These calculated values have been blurred a little, so none is exact

[approximate HSE06] rutile GeO2 (P42/mnm), complex of the N-on-O substitution and F at a site normally held by O at nearest-neighbour separation: energy gain upon F_O(+1) + N_O(-1) → F_O–N_O(0) = 0.69 eV
[approximate HSE06] 4H-SiC, vacancy on the Si sublattice next to substitutional Sc on the Si site (remark: Sc_Si–v_Si(-4) may not be converged; Sc_Si–v_Si can rearrange into a lower defect; v_Si can rearrange into a lower defect): binding energy (attraction positive) for Sc_Si(-1) + v_Si(-3) → Sc_Si–v_Si(-4) = -0.73 eV
[approximate HSE06] ferroelectric orthorhombic HfO2, F on O's site next to Si on Hf's site: binding energy of the complex formed via F_O(+1) + Si_Hf(-2) → F_O–Si_Hf(-1) = 0.75 eV
[approximate HSE06] bixbyite In2O3, Mg substituting for In beside a F_O substitution: binding energy of the +1 complex = 0.46 eV
[approximate HSE06] wurtzite GaN, Ge on Ga's site next to Sn on Ga's site: neutral complex dissociation energy = -0.97 eV
[approximate HSE06] zinc-blende GaAs (F-43m), B on Ga's site next to interstitial H: neutral complex dissociation energy = 1.07 eV
[approximate HSE06] silicon, As_Si-N_Si pair: binding energy at E_F = the conduction band's bottom = 1.63 eV
[approximate HSE06] wurtzite AlN, 1NN complex of substitutional Be on the Al site with the Be-on-Al substitution: binding energy at E_F = the conduction band's bottom = -0.39 eV
[approximate HSE06] C-type Y2O3, Si at a site normally held by Y next to substitutional Ca on the Y site: energy lowering upon pairing, Ca_Y(-1) + Si_Y(+1) → Ca_Y–Si_Y(0) = 0.45 eV